Estimated by a model fitted to DFT

A carbon-on-silicon antisite adjacent to a molybdenum-for-silicon substitution (CSi–MoSi) in 4H-SiC was studied in estimated HSE06, where its association energy (Fermi level in the middle of the gap, energy cost of separating the pair) equals 0.34 eV.